interface of CdS₁₋ₓSeₓ (x = 0.4375) with Cd₀.₉₃₇₅Mg₀.₀₆₂₅S₀.₉₃₇₅Te₀.₀₆₂₅ (substrate: InP(001))
functional: ML-HSE06 + SOC
remark: this method failed a lab check
valence-band edge of CdS₀.₅₆₂₅Se₀.₄₃₇₅ above that of Cd₀.₉₃₇₅Mg₀.₀₆₂₅S₀.₉₃₇₅Te₀.₀₆₂₅: 0.1 eV